Estimates, from a fitted model

For each compound: ML-estimated optical refractive index; ML-estimated Hill shear modulus [GPa]; ML-estimated static dielectric constant ε(0)
Ca3Hf2O7: 1.9, 80, 23.7
Te0.4Se0.6Br2.87: 2.5, 6.1, 8.4
Al2Ir3O12Sr3: 1.7, 65, 13.4
InTeHWO7: 2.0, 25, 14.8
KFeAsHO5: 1.8, 30, 9.8
CaVH7C2O8: 1.7, 20, 6.4
Ca0.38Mn0.062Sr0.248Ba0.31F2: 1.5, 32, 8.7
CrAg6F12: 1.9, 11, 8.8
Cr2Se3O12: 1.9, 38, 7.2
Li2Ge2Se5: 2.6, 14, 10.1
Cu3Eu2Pd3O12: 3.2, 54, 15.6
Mg2Li5Fe5C4O20: 1.9, 51, 12.3
PPbClO2: 2.0, 21, 20.3
Ti4N2O5: 2.9, 110, 36.3
HClO3 (#160): 1.6, 7.6, 5.2
K2CaSi2O6: 1.6, 39, 7.2
CdLaAlO4: 2.0, 63, 19.2
Ba3Al2V6H6O18: 1.9, 48, 11.0
hafnium tetrabromide: 1.9, 6.7, 6.0
SrFe(SiO3)2: 1.7, 54, 8.9
Mg3SnSe4F2: 2.4, 24, 12.1
NaLi2.7K0.3GeO4: 1.6, 36, 7.3
La3Sc5S12: 2.7, 38, 21.1
LiAl(SeO3)2: 1.8, 36, 8.4
Na2CuS2O12H8: 1.5, 18, 5.8
Rb2PtBr6: 2.1, 7.0, 6.5
Ba0.85C0.15N2: 2.1, 20, 11.6
Cs2CuBr4(H2O)2: 1.7, 6.6, 5.6